ThGa₄O₈(0 2 1) surface (C2/m) by ML-DFT-r2SCAN → ionisation energy 7.19 eV